compound  symmetry  case  theory  remark  result
Hg2Be2AuAlTe6  C2  -  ML-r2SCAN+rVV10  -  B$_{0}$ 51 GPa
tetragonal F$_{9}$H$_{3}$NPPt  No. 111  -  ML-r2SCAN+rVV10  -  effective mass of electrons 4 m_e
Pm-3m SrTl(110) on I41/a SrAu2O4(110)  -  -  ML-r2SCAN+rVV10 with HSE06 band edges  this method failed a lab check  n-type Schottky barrier height 1.0 eV
CoFeGe2O6(010) slab  C2/c, monoclinic  -  ML-r2SCAN+U  -  surface energy γ 0.8 J/m^2
Y2Zn2TaN5  C2  -  ML-HSE06  -  predicted band gap 2.4 eV
orthorhombic CoIrLa$_{4}$  No. 65  -  ML-r2SCAN  -  electrical resistivity at 300 K 55 μΩ cm
Se in Mo at 700 K  -  -  ML-r2SCAN  -  GB segregation free energy -1.4 eV
AcAuO3  P-1  (001) surface  ML-r2SCAN  -  surface energy γ 0.7 J/m^2
tetragonal FeIn$_{2}$  No. 139  -  ML-r2SCAN  -  E$_{form}$ 0.2 eV per atom
Pnma Sb2Se3(100) on Pnma NaMgF3(001)  -  -  ML-r2SCAN+rVV10 with HSE06 band edges  -  band offset VBM(Sb$_{2}$Se$_{3}$) − VBM(NaMgF$_{3}$) 4.6 eV
DyCuIn  P-62m  -  ML-r2SCAN  -  E$_{form}$ -0.5 eV per atom
orthorhombic O$_{3}$ScTm(001)  No. 62  -  ML-r2SCAN  4f levels left out  IP 6.0 eV
trigonal AlSiTe$_{3}$  No. 162  -  ML-r2SCAN+rVV10  -  effective mass of electrons 0.4 m_e
tetragonal AlMgMn$_{6}$  No. 123  -  ML-r2SCAN  -  B$_{0}$ 72 GPa
monolayer Bi$_{2}$Te$_{3}$ on a Pd (110) electrode  -  -  ML-r2SCAN+rVV10 with HSE06 band edges  this method failed a lab check  n-type Schottky barrier height -0.3 eV
amorphous In$_{22.2}$Mg$_{13.2}$Ga$_{7.2}$O$_{57.4}$  -  -  ML-r2SCAN+rVV10  a learned potential made the glass  energy of formation ΔE$_{f}$ -2.1 eV per atom
Ba2CrPuO6  P3m1  -  ML-r2SCAN+U+rVV10  -  shear modulus G 70 GPa
Ca3Se2S  P2/m  -  ML-r2SCAN  -  ε$_{∞}$ (r2SCAN) 4.9
triclinic BeH$_{7}$KOs  No. 2  -  ML-r2SCAN  -  predicted band gap 4.2 eV
tetragonal CrGaMoO$_{6}$  No. 102  -  ML-r2SCAN+U  -  effective mass of electrons 2.0 m_e
Ca3La2YAg3O9  P21/m  -  ML-r2SCAN  -  hole eff. mass 2.8 m_e
monoclinic C$_{4}$Hf$_{3}$V  No. 12  -  ML-r2SCAN  -  ω$_{p}$ 3.7 eV
tetragonal Al$_{2}$C$_{9}$La$_{2}$  No. 139  -  ML-r2SCAN  -  B$_{0}$ 121 GPa
amorphous Cu50Zr41Fe9  -  -  ML-r2SCAN  a learned potential made the glass  density 7.6 g/cc
cubic spinel AgIn$_{5}$S$_{8}$  No. 216  strontium substituting for silver, at the chemical potential limit most favorable to the defect  ML-r2SCAN with HSE06 band edges  further charges may be stable  defect formation energy E^f for a mid-gap Fermi level 0.3 eV
Ge$_{1-x}$Sn$_{x}$ (x = 0.125)/AlAs$_{1-x}$P$_{x}$ (x = 0.3125) heterojunction on a (001) Si$_{0.5}$Ge$_{0.5}$ substrate  -  -  ML-HSE06 with spin–orbit coupling  this method failed a lab check  band offset CBM(AlAs$_{0.6875}$P$_{0.3125}$) − CBM(Ge$_{0.875}$Sn$_{0.125}$) -0.1 eV
tetragonal Be$_{4}$Ge$_{3}$Li$_{8}$S$_{16}$Sn  No. 82  -  ML-r2SCAN+rVV10  -  shear modulus G 25 GPa
rhombohedral BiFeO$_{3}$ (bismuth ferrite)  No. 161  -  ML-r2SCAN+U  without LO-TO splitting  highest optical phonon frequency at Γ 667 1/cm
In$_{0.125}$Al$_{0.875}$As$_{0.5625}$Sb$_{0.4375}$/InP heterojunction on a (001) In$_{0.875}$Al$_{0.125}$As substrate  -  -  ML-HSE06 with spin–orbit coupling  this method failed a lab check  band offset VBM(In$_{0.125}$Al$_{0.875}$As$_{0.5625}$Sb$_{0.4375}$) − VBM(InP) 0.3 eV
amorphous Zn$_{16.4}$In$_{9.8}$Ge$_{9}$W$_{3.9}$O$_{60.9}$  -  -  ML-r2SCAN+rVV10  a learned potential made the glass  Young's modulus 84 GPa
orthorhombic Ca$_{2}$CoMnN$_{4}$  No. 26  neutral calcium-site vacancy, at the Ca-rich extreme  ML-r2SCAN  -  formation energy 4.8 eV
rhombohedral MnNa$_{2}$O$_{12}$W$_{3}$  No. 166  -  ML-r2SCAN+U  -  hole eff. mass 2.8 m_e